Estimates for ideal, clean interfaces

formula; functional; remark; interfacial work of separation [J/m2]
Ti3AlC2(0001)/SrMg2N2(0001) stack; ML-predicted r2SCAN+rVV10; this method failed a lab check: work of separation; 1.3
HfTe3(001)/YScO3(001) stack; ML-predicted r2SCAN+rVV10; this method failed a lab check: work of separation; 0.57
cubic GeTe(110)/Rb2Se(110) stack; ML-predicted r2SCAN+rVV10; -; 0.55
AgMg(110) on Ti-ended Ti2SnC(0001) (211 MAX structure); ML-predicted r2SCAN+rVV10; this method has passed no lab check, and failed one on pairs that react; 2.95
P21/c MoO2(010) on Fm-3m TbAs(100); ML-predicted r2SCAN+rVV10; -; 1.23
Fe(110)/KHoS2(10-14) stack; ML-predicted r2SCAN+rVV10; this method failed a lab check: work of separation; 1.52
P63/mcm Hf5Ge3(0001) on Pm-3m YbHg(111); ML-predicted r2SCAN+rVV10; -; 2.28
ZrTe(10-10)/Lu(10-10) stack; ML-predicted r2SCAN+rVV10; -; 1.91
AgYTe2(001)/K2PtCl6(100) stack; ML-predicted r2SCAN+rVV10; -; 0.36
Cd(10-10)/LaAsTe(001) stack; ML-predicted r2SCAN+rVV10; this method failed a lab check: work of separation; 0.83
Cu(110)/PtGe2(101) stack; ML-predicted r2SCAN+rVV10; -; 2.49
ScF3(100)/Pb2ZrTiO6(110) [perovskite (100)] stack; ML-predicted r2SCAN+rVV10; -; 0.79
hexagonal La(0001)/BaF2(111) stack; ML-predicted r2SCAN+rVV10; this method failed a lab check: work of separation; 0.64
Pd(001) on Ta2C(01−12) (anti-CdI2 structure); ML-predicted r2SCAN+rVV10; this method has passed no lab check, and failed one on pairs that react; 4.48
Au(111)/MoN(10-11) stack; ML-predicted r2SCAN+rVV10; -; 2.39
LaInO3(001)/SrP(10-10) stack; ML-predicted r2SCAN+rVV10; -; 1.82